ML-r2SCAN with HSE06 band edges gives AuSn on ZnO(000-1) (remark: this method failed a lab check) an n-SBH of 0.21 eV.